Surrogate-model predictions

surrogate r2SCAN+rVV10 run on film of ZnSiN₂(010) on Sb₂Te₃(0001) finished: work of separation = 0.5 J/m²
surrogate r2SCAN+rVV10 run on I4/mcm Mo2B(001) on Pnma CoB(210) finished: work of separation = 5.2 J/m²
surrogate r2SCAN+rVV10 run on Fm-3m Ca(100) on Pm-3m FeNi3(100) finished: work of separation = 2.5 J/m²
surrogate r2SCAN+rVV10 run on I4/m Zr5Te4(110) on I-42m Cu2HgGeS4(110) (remark: this method failed a lab check: work of separation) finished: work of separation = 0.7 J/m²
surrogate r2SCAN+rVV10 run on film of PaAs₂(001) on YPt₂(110) finished: work of separation = 2.4 J/m²
surrogate r2SCAN+rVV10 run on film of As₂Se₃(010) on InGaAs₂(100) [zincblende (110)] finished: work of separation = 0.4 J/m²
surrogate r2SCAN+rVV10 run on film of Ti(101̄0) on LiCl(100) (remark: this method failed a lab check: work of separation) finished: work of separation = 0.8 J/m²
surrogate r2SCAN+rVV10 run on film of YB₂(101̄1) on Y₆WO₁₂(011̄2) (remark: this method failed a lab check: work of separation) finished: work of separation = 2 J/m²
surrogate r2SCAN+rVV10 run on film of LaRu₂(111) on Rb₂Te(111) (remark: this method failed a lab check: work of separation) finished: work of separation = 0.5 J/m²
surrogate r2SCAN+rVV10 run on TiAl(101)/Co2Si-type Ni₂Si(210) stack (remark: this method has passed no lab check, and failed one on pairs that react) finished: work of separation = 3.7 J/m²
surrogate r2SCAN+rVV10 run on film of Ru(0001) on Sn(110) finished: work of separation = 3.1 J/m²
surrogate r2SCAN+rVV10 run on F-43m NiMnSb(100) on P63/mmc Hf(0001) finished: work of separation = 3.8 J/m²
surrogate r2SCAN+rVV10 run on Pm-3m TiIr3(110) on I4/mcm W2B(101) finished: work of separation = 7 J/m²
surrogate r2SCAN+rVV10 run on film of c-BN(100) on LaBO₃(101) finished: work of separation = 2.7 J/m²
surrogate r2SCAN+rVV10 run on film of Mo₃Ge(111) on K₂SnCl₆(111) (remark: this method failed a lab check: work of separation) finished: work of separation = 1.8 J/m²
surrogate r2SCAN+rVV10 run on Pnma HfSi(001) on Cmcm VB(111) finished: work of separation = 3.3 J/m²
surrogate r2SCAN+rVV10 run on film of AgTcO₄(112) on hexagonal CdSe(112̄0) finished: work of separation = 0.7 J/m²
surrogate r2SCAN+rVV10 run on film of LaCuO₃(112̄0) on LuIr₂(110) finished: work of separation = 4.8 J/m²
surrogate r2SCAN+rVV10 run on film of Ru(101̄1) on PrN(100) (remark: this method failed a lab check: work of separation) finished: work of separation = 2.8 J/m²
surrogate r2SCAN+rVV10 run on film of Ni₃P(110) on RuAs₂(101) (remark: this method failed a lab check: work of separation) finished: work of separation = 2.3 J/m²
surrogate r2SCAN+rVV10 run on film of TbZn(100) on Pt(111) finished: work of separation = 5 J/m²
surrogate r2SCAN+rVV10 run on film of ScAl₃(111) on PtSe₂(0001) finished: work of separation = 1 J/m²
surrogate r2SCAN+rVV10 run on film of KAgO(101) on SrSb₂O₆(101̄1) finished: work of separation = 0.9 J/m²
surrogate r2SCAN+rVV10 run on film of hexagonal NbN(101̄0) on Ag₂SO₄(001) (remark: this method failed a lab check: work of separation) finished: work of separation = 1.1 J/m²